# Machine-learning estimates for possibly hypothetical materials

We ran ML-r2SCAN+U on Ca$_{4}$SrFe$_{3}$S$_{10}$ (space group P2$_{1}$/c, monoclinic) and found that its hole mass is 5.8 m_e.

When Sr$_{4}$SnPt$_{4}$O$_{11}$ (space group P-1, triclinic) is calculated with ML-r2SCAN, the hole mass is 2.90 m_e.